Estimates from a network trained on simulations for materials that may not exist:

ML-r2SCAN+rVV10 run on C8H8I2NO2Rh (space group P-1, #2) finished: electron density of states mass = 5.4 m_e
ML-r²SCAN run on NiCuF4 (nickel copper fluoride) (space group P21/c, #14) finished: electron density of states mass = 10.9 m_e
ML-r²SCAN run on Cs2Zn3HfF12 (cesium zinc hafnium fluoride) (space group R-3m, #166) finished: electron density of states mass = 0.52 m_e
ML-r²SCAN run on K2SiS4 (space group C2/c, #15) finished: electron density of states mass = 3.0 m_e
ML-r²SCAN run on ZnSnWO6 (space group P-31c) finished: electron density of states mass = 1.29 m_e
ML-r2SCAN+rVV10 run on C8O6Cl4 (space group P-1, #2) finished: electron density of states mass = 6.0 m_e
ML-r²SCAN run on SrYBS4 (space group P21/m, #11) finished: electron density of states mass = 1.10 m_e
ML-r²SCAN run on Be5PaAs5 (beryllium protactinium arsenide) (space group P-3m1, #164) finished: electron density of states mass = 3.2 m_e
ML-r²SCAN run on CaMo3Se4 (space group P-1) finished: electron density of states mass = 2.05 m_e
ML-r2SCAN+rVV10 run on Rb3SbTe4 (space group Pnma, #62) finished: electron density of states mass = 0.82 m_e
ML-r2SCAN+rVV10 run on C38H34O6 (space group P-1, #2) finished: electron density of states mass = 7.0 m_e
ML-r²SCAN run on CsRbP2H4O8 (space group Fdd2, #43) finished: electron density of states mass = 0.48 m_e
ML-r2SCAN+rVV10 run on CsMgSbTe3 (space group P21/m, #11) finished: electron density of states mass = 0.67 m_e
ML-r2SCAN+rVV10 run on RbLiScBr5 (rubidium lithium scandium bromide) (space group C2/m, #12) finished: electron density of states mass = 5.8 m_e
ML-r²SCAN run on GaBr3 (gallium bromide) (space group Cmc21, #36) finished: electron density of states mass = 0.54 m_e
ML-r2SCAN+rVV10 run on La2ReO4Cl2 (space group Cmmm, #65) finished: electron density of states mass = 7.1 m_e
ML-r2SCAN+rVV10 run on BaPuO2(GeO3)2 (space group C2/m) finished: electron density of states mass = 12.5 m_e
ML-r²SCAN run on BaCa2WN4 (barium calcium tungsten nitride) (space group Pbca, #61) finished: electron density of states mass = 2.7 m_e
ML-r2SCAN+rVV10 run on H19C17SeN7O9 (space group P-1, #2) finished: electron density of states mass = 8.7 m_e
ML-r2SCAN+rVV10 run on K2CsRuI6 (space group I4mm) finished: electron density of states mass = 4.7 m_e
ML-r2SCAN+rVV10 run on Ra4Ta2AlInS12 (space group P4/nmm, #129) finished: electron density of states mass = 1.18 m_e
ML-r2SCAN+U run on Bi2Mn(PO4)2 (space group P-1, #2) finished: electron density of states mass = 1.50 m_e
ML-r²SCAN run on Rb2SrPr2Te2O11 (space group C2/c) finished: electron density of states mass = 0.59 m_e
ML-r2SCAN+rVV10 run on Rb16PdGe7Cl46 (space group I4/mmm, #139) finished: electron density of states mass = 2.55 m_e
ML-r2SCAN+U+rVV10 run on Cs2K2Rb2U2NiBr17 (space group P-31c, #163) finished: electron density of states mass = 10.3 m_e
ML-r2SCAN+rVV10 run on C15H9F5N2O (space group P-1, #2) finished: electron density of states mass = 7.3 m_e
ML-r2SCAN+rVV10 run on Ti2H16Pb31Se2O22 (space group P3, #143) finished: electron density of states mass = 1.27 m_e
ML-r2SCAN+rVV10 run on C11H14N2O (space group C2/c, #15) finished: electron density of states mass = 5.6 m_e
ML-r2SCAN+rVV10 run on Na6O2S (space group C2/m, #12) finished: electron density of states mass = 0.36 m_e
ML-r²SCAN run on BaZn2N2 (barium zinc nitride) (space group P-3m1, #164) finished: electron density of states mass = 0.229 m_e
ML-r2SCAN+U+rVV10 run on ZrHfF6 (zirconium hafnium fluoride) (space group C2/m, #12) finished: electron density of states mass = 3.2 m_e
ML-r2SCAN+rVV10 run on SrPuO2(CO3)2 (space group I23, #197) finished: electron density of states mass = 16.6 m_e